At the ML-r²SCAN level, BP (001) with a Na overlayer shows a specific interface energy γi of 0.21 J/m2.
At the ML-r²SCAN level, BP (110) with a Ta2AlC overlayer shows a specific interface energy γi of 1.00 J/m2.
At the ML-r²SCAN level, TiGe2 on GaN(000-1) shows a specific interface energy γi of 1.16 J/m2.
At the ML-r²SCAN level, AlN (10-10) with a PtAl2 overlayer shows a specific interface energy γi of 2.03 J/m2.
At the ML-r²SCAN level, CdSe (000-1) with a Pd overlayer shows a specific interface energy γi of 0.35 J/m2.
At the ML-r²SCAN level, NbRh3 on AlP(001) shows a specific interface energy γi of 0.47 J/m2.
According to ML-r²SCAN, β-Ga2O3 (-201) with a PtCoO2 overlayer has a specific interface energy γi of 0.41 J/m2.
According to ML-r²SCAN, Si (110) with an YCu5 overlayer, with segregated Ge has a specific interface energy γi of 0.43 J/m2.
According to ML-r²SCAN, Si (100) with a Sc5Si3 overlayer, with segregated Zn has a specific interface energy γi of 0.72 J/m2.
At the ML-r²SCAN level, Nb3Ga on Si(110) shows a specific interface energy γi of 0.14 J/m2.
At the ML-r²SCAN level, Ag3Sn on AlN(000-1) shows a specific interface energy γi of 1.82 J/m2.
At the ML-r²SCAN level, In2AsP (001) with a Ti2N overlayer shows a specific interface energy γi of 0.48 J/m2.